Mg(0001)/KCl(001) (rock salt type) by ML-r2SCAN+rVV10 (remark: this method failed a lab check) => work of separation (WoS) 0.19 J/m²
Ba(110) on CaWO4(112) (scheelite structure) by ML-r2SCAN+rVV10 (remark: this method failed a lab check) => work of separation (WoS) 1.07 J/m²
Pd(111)/VSi-terminated V$_3$Si(001) (A15 type) by ML-r2SCAN+rVV10 (remark: this method failed a lab check) => work of separation (WoS) 4.84 J/m²
NiAl(110)/Hf-terminated SrHfO$_3$(101) (orthorhombic perovskite type) by ML-r2SCAN+rVV10 (remark: this method failed a lab check) => work of separation (WoS) 1.50 J/m²
Cu(001) on Ca-ended CaTiO3(010) (orthorhombic perovskite structure) by ML-r2SCAN+rVV10 (remark: this method failed a lab check) => work of separation (WoS) 0.98 J/m²
Zr(0001)/ZrO$_2$($\bar{1}$11) (baddeleyite structure) by ML-r2SCAN+rVV10 (remark: this method failed a lab check) => work of separation (WoS) 2.34 J/m²
Os(0001)/AlPO$_4$(10$\bar{1}$2) (berlinite type) by ML-r2SCAN+rVV10 (remark: this method failed a lab check) => work of separation (WoS) 0.97 J/m²
Sb(0001)/Ni$_2$B(101) (CuAl2 type) by ML-r2SCAN+rVV10 (remark: this method failed a lab check) => work of separation (WoS) 2.01 J/m²